crystal	space group	system	functional	remark	result
La3BeAlS7	P6_3	magnesium-on-beryllium substitution	ML-r2SCAN with HSE06 band edges	further charges may be stable	charge-state transition level (1-/0) referenced to the VBM 3.11 eV
LaIrO3	Cmcm	-	ML-r2SCANh	without LO-TO splitting	highest phonon wavenumber at q = 0 (without LO–TO splitting) 630 1/cm
La2CaSiO6	Fm-3m	(111) surface	ML-r²SCAN	-	specific surface energy 1.23 J/m²
1L-MoS2 in contact with Bi(0001)	-	-	ML-r2SCAN+rVV10	-	unrelaxed separation energy per unit area 0.30 J/m²
LaRh5P2	Immm	-	ML-r²SCAN	-	compression modulus 188 GPa
La3YO6	Cmc21	-	ML-HSE06	-	estimated energy gap 5.26 eV
Ni2ZnGe3	Pn-3m	(321) surface	ML-r²SCAN	-	specific surface energy 1.07 J/m²
Si0.75Ge0.25/Si0.75Ge0.21875Sn0.03125 on Ge(110)	-	-	ML-HSE06+SOC	this method failed a lab check	valence band offset of Si0.75Ge0.25 with respect to Si0.75Ge0.21875Sn0.03125 -0.02 eV